# ML estimates for possibly hypothetical materials (not first-principles results)

Calculations on amorphous Ge37Si35Te28 with ML-r²SCAN (remark: a learned potential made the glass) yield a static dielectric constant of 19.0.